Estimated by a model fitted to DFT

Crystal; Symmetry; Case; Method; Remark; Result
beta-Ga2O3; -; substitutional silver on the gallium sublattice next to magnesium replacing a gallium atom; estimated HSE06; shallow levels aren't counted; -2/-3 thermodynamic level (from VBM) 2.48 eV
rutile GeO2; P42/mnm; Ca on Ge's site next to interstitial vanadium (V, which isn't a vacancy); ML-hybrid DFT (HSE06); shallow levels aren't counted; trap level Et − Ev (+/2+) 0.33 eV
rhombohedral perovskite LaAlO3; -; Si_Al-Cr_i complex; ML-HSE06; shallow levels aren't counted; ε(+4/+3) above the valence band maximum 1.67 eV
silicon; -; interstitial Co next to interstitial Fe; ML-HSE06; shallow levels aren't counted; +1/0 ionization level above the VBM 1.02 eV